- RuAsTe3 (2L): ML-r2SCAN+rVV10 (remark: this method failed a lab check) reversible work of separation per unit interface area 0.440 J m⁻²
- MoZnTeO6 (2L): ML-r2SCAN+rVV10 (remark: this method failed a lab check) reversible work of separation per unit interface area 0.539 J m⁻²
- CoO2 (2L): ML-r2SCAN+rVV10 (remark: this method failed a lab check) reversible work of separation per unit interface area 0.376 J m⁻²
- Ti2PTe2 (2L): ML-r2SCAN+rVV10 (remark: this method failed a lab check) reversible work of separation per unit interface area 0.371 J m⁻²
- Hg3AsSe4I (2L): ML-r2SCAN+rVV10 (remark: this method failed a lab check) reversible work of separation per unit interface area 0.314 J m⁻²
- FeI2 (2L): ML-r2SCAN+rVV10 (remark: this method failed a lab check) reversible work of separation per unit interface area 0.216 J m⁻²
- SrB2Se6 (2L): ML-r2SCAN+rVV10 (remark: this method failed a lab check) reversible work of separation per unit interface area 0.353 J m⁻²
- CrCCl (2L): ML-r2SCAN+rVV10 (remark: this method failed a lab check) reversible work of separation per unit interface area 0.271 J m⁻²
- SiTi2 (2L): ML-r2SCAN+rVV10 (remark: this method failed a lab check) reversible work of separation per unit interface area 0.403 J m⁻²
- FeF3 (2L): ML-r2SCAN+rVV10 (remark: this method failed a lab check) reversible work of separation per unit interface area 0.349 J m⁻²
- GeSe2 (2L): ML-r2SCAN+rVV10 (remark: this method failed a lab check) reversible work of separation per unit interface area 0.262 J m⁻²
- SbS2 (2L): ML-r2SCAN+rVV10 (remark: this method failed a lab check) reversible work of separation per unit interface area 0.318 J m⁻²
- NiBr2 (2L): ML-r2SCAN+rVV10 (remark: this method failed a lab check) reversible work of separation per unit interface area 0.220 J m⁻²
- bilayer VOF3: ML-r2SCAN+rVV10 (remark: this method failed a lab check) reversible work of separation per unit interface area 0.230 J m⁻²
- bilayer CdPb2O2Cl2: ML-r2SCAN+rVV10 (remark: this method failed a lab check) reversible work of separation per unit interface area 0.358 J m⁻²
- bilayer CrOBr: ML-r2SCAN+rVV10 (remark: this method failed a lab check) reversible work of separation per unit interface area 0.251 J m⁻²